Machine-learning estimates, not calculations

estimated r²SCAN+rVV10 run on PbWO4(001)–Sr(111) interface (remark: this method failed a lab check: a work of adhesion's change between two substrates) finished: ideal work of separation (W_sep) = 1.17 J/m^2
estimated r²SCAN+rVV10 run on cubic CdF2(111) with a tetragonal In(101) overlayer (remark: this method failed a lab check: work of separation) finished: separation work = 0.52 J/m^2
estimated r²SCAN+rVV10 run on P-3m1 PtTe2(0001) on R-3m AgScO2(0001) (remark: this method failed a lab check: work of separation) finished: separation work = 1.09 J/m^2
estimated r²SCAN+rVV10 run on rhombohedral BaNiF6(11-20) with a cubic FeSi(100) overlayer finished: separation work = 2.59 J/m^2
estimated r²SCAN+rVV10 run on F-43m GaSb(100) on Fm-3m PbSe(100) finished: separation work = 0.71 J/m^2
estimated r²SCAN+rVV10 run on hexagonal MoC(10-10) with a tetragonal Sn(100) overlayer finished: separation work = 2 J/m^2
estimated r²SCAN+rVV10 run on Pm-3m YbPd(110) on P4/nmm InBi(001) finished: separation work = 1.48 J/m^2
estimated r²SCAN+rVV10 run on brookite-type TiO2(110)–Pt(111) interface (remark: this method failed a lab check: a work of adhesion's change between two substrates) finished: ideal work of separation (W_sep) = 0.86 J/m^2
estimated r²SCAN+rVV10 run on hexagonal Si3N4(10-10) with a tetragonal NbPd3(101) overlayer (remark: this method failed a lab check: work of separation) finished: separation work = 3.5 J/m^2
estimated r²SCAN+rVV10 run on cubic CaTe(100) with a hexagonal Hf(0001) overlayer (remark: this method failed a lab check: work of separation) finished: separation work = 1.2 J/m^2
estimated r²SCAN+rVV10 run on cubic ThN(110) with a tetragonal MoO2(101) overlayer finished: separation work = 3.07 J/m^2
estimated r²SCAN+rVV10 run on cubic V3Si(111) with a hexagonal NdGa2(10-11) overlayer finished: separation work = 3.28 J/m^2
estimated r²SCAN+rVV10 run on cubic YRh2(100) with a hexagonal Nd(0001) overlayer finished: separation work = 3.04 J/m^2
estimated r²SCAN+rVV10 run on orthorhombic InBr(010) with a cubic RbCl(100) overlayer finished: separation work = 0.27 J/m^2
estimated r²SCAN+rVV10 run on rhombohedral Ba2BiSbO6(11-20) with a cubic V(100) overlayer (remark: this method failed a lab check: work of separation) finished: separation work = 3.53 J/m^2
estimated r²SCAN+rVV10 run on K(110) on PtCoO2(11−20) (delafossite structure) (remark: this method has passed no lab check, and failed one on pairs that react) finished: ideal work of separation (W_sep) = 1.28 J/m^2
estimated r²SCAN+rVV10 run on orthorhombic ZnSiN2(010) with a cubic Nb3Au(100) overlayer (remark: this method failed a lab check: work of separation) finished: separation work = 3.37 J/m^2
estimated r²SCAN+rVV10 run on monoclinic MoO2(10-1) with a cubic SmRh(111) overlayer finished: separation work = 2.7 J/m^2
estimated r²SCAN+rVV10 run on rhombohedral SrCN2(01-12) with a cubic Ta(100) overlayer (remark: this method failed a lab check: work of separation) finished: separation work = 1.2 J/m^2
estimated r²SCAN+rVV10 run on F-43m ScNiSb(110) on Fm-3m RbF(100) finished: separation work = 0.61 J/m^2
estimated r²SCAN+rVV10 run on tetragonal MgF2(100) with a tetragonal Mo3B2(100) overlayer (remark: this method failed a lab check: work of separation) finished: separation work = 0.64 J/m^2
estimated r²SCAN+rVV10 run on tetragonal CuGaSe2(101) with an orthorhombic KAuO2(010) overlayer finished: separation work = 0.39 J/m^2
estimated r²SCAN+rVV10 run on I4/mmm WSi2(110) on Fm-3m Co2FeSi(111) finished: separation work = 4.61 J/m^2
estimated r²SCAN+rVV10 run on trigonal Ta2C(0001) with a cubic ZrB12(100) overlayer finished: separation work = 4.93 J/m^2